{"formula": "ThFe2Te2MoS7", "sg": "I4/mmm", "xc": "ML-r²SCAN+rVV10", "magnitude of the spin polarisation P at the Fermi energy [%]": 0}